## Hf₂Si/β-Ga₂O₃(100)
ML-r2SCAN with HSE06 band edges results
remark: this method failed a lab check
electron barrier height: 0.07 eV

## LaCu2 on InAlP2(001)
ML-r2SCAN results
interfacial energy per unit area (γ_int): -1.40 J m⁻²